Crystal & Theory & Remark & Static dielectric constant \\
\hline
amorphous silicon strontium aluminum oxide (Sr/(Si+Sr+Al) = 0.19, Al/(Si+Sr+Al) = 0.12) & ML-DFT-r2SCAN & a learned potential made the glass & 6.14 \\
amorphous S-As-Ag (35 at.% As and 6 at.% Ag, balance S) & ML-DFT-r2SCAN & a learned potential made the glass & 11.3 \\
amorphous Hf43Zr41Al16 oxynitride with 28% N & ML-DFT-r2SCAN & a learned potential made the glass & 22.7 \\
amorphous As60P10Sb5S25 & ML-DFT-r2SCAN & a learned potential made the glass & 15.5 \\
amorphous Sn61In33Si6 oxide & ML-DFT-r2SCAN & a learned potential made the glass & 14.6 \\
amorphous Al-H-C-Y (24 at.% H, 16 at.% C and 7 at.% Y, balance Al, density 2.510 g/cm³) & ML-DFT-r2SCAN & a learned potential made the glass & 15.0 \\
amorphous Ge-Te-S (37 at.% Te and 18 at.% S, balance Ge) & ML-DFT-r2SCAN & a learned potential made the glass & 24.6 \\
amorphous Nb81Sc19 oxynitride with 48% N & ML-DFT-r2SCAN & a learned potential made the glass & 30.7 \\